Output of a DFT surrogate for real and hypothetical materials (not simulated directly):

Within ML-r2SCAN+rVV10, RhSF2(010) surface (P-1) is found to have an ionization potential (IP) of 6.76 eV.

AlScO3(30-1) surface (C2/c) was studied in ML-r²SCAN, where its ionization potential (IP) equals 6.91 eV.

Within ML-r2SCAN+rVV10, Ca2Si(001) surface (Pnma) is found to have an ionization potential (IP) of 2.73 eV.

Within ML-r2SCAN+rVV10, TcAlAs26P28(110) surface (F-43m) is found to have an ionization potential (IP) of 5.06 eV.